# Predictions of a model fitted to DFT for materials that may not exist (not first-principles results)

The (010) surface of Mg2NiUO6 (P21/c) (from the bulk band edges) was studied in ML-hybrid DFT (HSE06), where its valence band maximum below the vacuum level equals 7.19 eV.
Rh(ClO₃)₂·2H₂O (1 0 0) (P2₁/c, no. 14) (from the bulk band edges) was studied in ML-hybrid DFT (HSE06), where its valence band maximum below the vacuum level equals 7.57 eV.
GaAl₂La₂N₅ (2 0 1̄) (Cm, no. 8) (from the bulk band edges) was studied in ML-hybrid DFT (HSE06), where its valence band maximum below the vacuum level equals 4.14 eV.
AgYSe₂ (1 0 0) (Cm, no. 8) (from the bulk band edges) was studied in ML-hybrid DFT (HSE06), where its valence band maximum below the vacuum level equals 5.68 eV.
Within ML-hybrid DFT (HSE06), the (010) surface of Er2Si2O7 (C2/m) (from the bulk band edges) (remark: 4f levels left out) is found to have a valence band maximum below the vacuum level of 6.42 eV.
Tl₂S₃ (1 0 0) (C2/c, no. 15) (from the bulk band edges) was studied in ML-hybrid DFT (HSE06), where its valence band maximum below the vacuum level equals 4.92 eV.
Within ML-hybrid DFT (HSE06), ZnSr₂Si₂OSe₆ (1 1 0) (P4̄2₁m, no. 113) (from the bulk band edges) is found to have a valence band maximum below the vacuum level of 6.31 eV.
ZnMnCaP₂ (202̄1) (P3m1, no. 156) (from the bulk band edges) was studied in ML-DFT (r2SCAN), where its valence band maximum below the vacuum level equals 3.92 eV.
Within ML-hybrid DFT (HSE06), Zr₈SrBa₇O₂₄ (1 0 5) (I4mm, no. 107) (from the bulk band edges) is found to have a valence band maximum below the vacuum level of 6.25 eV.
Within ML-hybrid DFT (HSE06), the (110) surface of BaSc2F8 (C2/m) (from the bulk band edges) is found to have a valence band maximum below the vacuum level of 9.99 eV.
FeZnP₂O₇ (0 0 1) (P1̄, no. 2) (from the bulk band edges) was studied in ML-r2SCAN+U, where its valence band maximum below the vacuum level equals 6.26 eV.
V₂CrAlO₆ (0001) (R3, no. 146) (from the bulk band edges) was studied in ML-DFT (r2SCAN), where its valence band maximum below the vacuum level equals 4.09 eV.